Mg<sub>14</sub>AlSb(010) slab in Amm2 by ML-r2SCAN meta-GGA → surface energy 0.63 J/m²